| compound | symmetry | theory | permittivity at 633 nm (ε2) |
|---|---|---|---|
| MgIrSc2Al4 | R-3m | ML-r2SCAN meta-GGA | 23.4 |